| Crystal | Space group | Functional | Hole mass [m0] |
|---|---|---|---|
| TiSi<sub>3</sub>Ag<sub>8</sub>Se<sub>12</sub> | P1, #1 | ML-r2SCAN | 1.62 |
| C<sub>3</sub>H<sub>5</sub>LiO<sub>2</sub> | P2<sub>1</sub>/c, #14 | ML-r²SCAN+rVV10 | 11.4 |
| MgAlVO<sub>4</sub> | Cmcm, #63 | ML-r2SCAN | 6.5 |
| Sr<sub>6</sub>Pb<sub>5</sub>Se<sub>8</sub>S<sub>3</sub> | Imma, #74 | ML-r²SCAN+rVV10 | 0.43 |